Formula; Space group; Functional; Q_LSP (−ε′/ε″) at 633 nm
Ag₂Mg₈Ge; P4/mmm; ML-DFT-r2SCAN; 0.7
Sr₂Cu₄GaGe₃; Fmm2; ML-DFT-r2SCAN; 0.7
Co7AlAs2; I4/mmm; ML-DFT-r2SCAN; 0.3
CaCuAu₃; I4mm; ML-DFT-r2SCAN; 0.5
La2Pt3InGe4; Aem2; ML-DFT-r2SCAN; 0.0
Y₂PdTe; R3m; ML-r²SCAN+rVV10; 0.1
Zr₃ZnGa₈Ni₃; P3; ML-DFT-r2SCAN; 0.0
Mg₇Cu₄Ni₂S; P4/mmm; ML-DFT-r2SCAN; 0.6
MoRe₂Al; Fm3̄m; ML-DFT-r2SCAN; 0.0
Sb8GaGe2; P2/m; ML-DFT-r2SCAN; 0.3
Mo₂Se; P4/nmm; ML-DFT-r2SCAN; 0.0
PtIr₂Zn₂; Cmmm; ML-DFT-r2SCAN; 0.4